Machine-learning estimates, not calculations

YPt2(110) (Fd-3m)/Ru7B3(11-20) (P6_3mc)
functional: ML-predicted r2SCAN+rVV10
work of separation: 3.88 J/m2

Ge4As2Te7(0001) (R-3m)/Ba2PCl(0001) (R-3m)
functional: ML-predicted r2SCAN+rVV10
work of separation: 0.18 J/m2

TiAl3(001) (I4/mmm)/SiTe2(01-11) (P-3m1)
functional: ML-predicted r2SCAN+rVV10
work of separation: 2.38 J/m2

Sc3InN(100) (Pm-3m)/TiS3(10-1) (P2_1/m)
functional: ML-predicted r2SCAN+rVV10
remark: this method failed a lab check: work of separation
work of separation: 3.13 J/m2

zircon-structured YVO4(100) with a Pb(001) overlayer
functional: ML-predicted r2SCAN+rVV10
remark: this method failed a lab check: a work of adhesion's change between two substrates
work of separation: 0.39 J/m2

Au(100) (Fm-3m)/CuAl(11-2) (C2/m)
functional: ML-predicted r2SCAN+rVV10
work of separation: 2.81 J/m2

NbAu2(11-20) (P6/mmm)/Si3N4(10-10) (P31c)
functional: ML-predicted r2SCAN+rVV10
remark: this method failed a lab check: work of separation
work of separation: 2.5 J/m2

Ta3Al2C(100) (P4_132)/FeNi3(100) (Pm-3m)
functional: ML-predicted r2SCAN+rVV10
work of separation: 4.6 J/m2

anti-CdI2-structured Ta2C(01−12) with a Zr(0001) overlayer
functional: ML-predicted r2SCAN+rVV10
remark: this method has passed no lab check, and failed one on pairs that react
work of separation: 3.98 J/m2

CuAu(001) (P4/mmm)/KCl(100) (Fm-3m)
functional: ML-predicted r2SCAN+rVV10
remark: this method failed a lab check: work of separation
work of separation: 0.56 J/m2

Ti3Al(10-10) (P6_3/mmc)/C(0001) (P6_3/mmc)
functional: ML-predicted r2SCAN+rVV10
work of separation: 1.44 J/m2

Ni3P(110) (I-4)/ZrRh3(100) (Pm-3m)
functional: ML-predicted r2SCAN+rVV10
work of separation: 3.73 J/m2

TiW(110) (Fd-3m) [bcc (110)]/Ba2PbO4(110) (I4/mmm)
functional: ML-predicted r2SCAN+rVV10
remark: this method failed a lab check: work of separation
work of separation: 3.72 J/m2

YB4(100) (P4/mbm)/Nd2O2S(0001) (P-3m1)
functional: ML-predicted r2SCAN+rVV10
remark: this method failed a lab check: work of separation
work of separation: 1.84 J/m2

ZrGe(010) (Pnma)/ErAs(100) (Fm-3m)
functional: ML-predicted r2SCAN+rVV10
work of separation: 1.57 J/m2

P4/nmm LaOCl(001) on Pm-3m CsPbBr3(100)
functional: ML-predicted r2SCAN+rVV10
work of separation: 0.36 J/m2

Cr(110) on BaWO4(101) (scheelite structure)
functional: ML-predicted r2SCAN+rVV10
remark: this method failed a lab check: a work of adhesion's change between two substrates
work of separation: 0.7 J/m2

Pm-3m YbIn(110) on P3121 BeF2(10-10)
functional: ML-predicted r2SCAN+rVV10
remark: this method failed a lab check: work of separation
work of separation: 1.22 J/m2

C2 Ni5Ge3(110) on Pc Ag2ZnSiO4(010)
functional: ML-predicted r2SCAN+rVV10
remark: this method failed a lab check: work of separation
work of separation: 1.75 J/m2

Ta(110) (Im-3m)/Y2Si2O7(010) (C2/m)
functional: ML-predicted r2SCAN+rVV10
remark: this method failed a lab check: work of separation
work of separation: 1.39 J/m2

LaGa2(0001) (P6/mmm)/AgAlTe2(110) (I-42d)
functional: ML-predicted r2SCAN+rVV10
remark: this method failed a lab check: work of separation
work of separation: 1.75 J/m2

Pd(111) (Fm-3m)/CaSnO3(0001) (R-3)
functional: ML-predicted r2SCAN+rVV10
remark: this method failed a lab check: work of separation
work of separation: 0.83 J/m2

K2PdCl6(111) (Fm-3m)/ZnO(0001)B (P6_3mc)
functional: ML-predicted r2SCAN+rVV10
work of separation: 1.23 J/m2

La(0001) (P6_3/mmc)/GaN(110) (F-43m)
functional: ML-predicted r2SCAN+rVV10
remark: this method failed a lab check: work of separation
work of separation: 2.62 J/m2